Estimates for ideal, clean interfaces

Within estimated r2SCAN+rVV10, the hexagonal AlN(10-10)/orthorhombic KAuO2(011) interface is found to have a work of separation of 1.49 J/m².

Fm-3m AcH2(110) on Cmc21 BaZnF4(010) was studied in estimated r2SCAN+rVV10 (remark: this method failed a lab check: work of separation), where its work of separation equals 1.25 J/m².

Within estimated r2SCAN+rVV10, CaWO4(112) with a Pd(001) overlayer (remark: this method failed a lab check: a work of adhesion's change between two substrates) is found to have a work of separation of 0.87 J/m².

Within estimated r2SCAN+rVV10, the orthorhombic ZrSi(111)/chalcopyrite MgGeP2(110) interface (remark: this method failed a lab check: work of separation) is found to have a work of separation of 1.73 J/m².

Within estimated r2SCAN+rVV10, the cubic GeTe(110)/cubic SrCl2(111) interface is found to have a work of separation of 0.27 J/m².

the cubic GeTe(100)/rock-salt NiO(100) interface was studied in estimated r2SCAN+rVV10, where its work of separation equals 0.84 J/m².

the tetragonal WB(112)/orthorhombic PtGe2(110) interface was studied in estimated r2SCAN+rVV10, where its work of separation equals 2.19 J/m².

Within estimated r2SCAN+rVV10, the hexagonal Sc5Si3(0001)/orthorhombic YCuS2(001) interface (remark: this method failed a lab check: work of separation) is found to have a work of separation of 1.6 J/m².

Pm-3m SrTl(110) on Pbcn V2C(010) was studied in estimated r2SCAN+rVV10, where its work of separation equals 2.4 J/m².

Within estimated r2SCAN+rVV10, Fm-3m CoSi2(111) on Ccce AuSn4(001) is found to have a work of separation of 1.67 J/m².

Within estimated r2SCAN+rVV10, the tetragonal Cu2ZnGeS4(001)/layered hexagonal MgMoN2(10-12) interface is found to have a work of separation of 0.73 J/m².

Within estimated r2SCAN+rVV10, the orthorhombic Mo2C(101)/cubic GeTe(111) interface (remark: this method failed a lab check: work of separation) is found to have a work of separation of 2.4 J/m².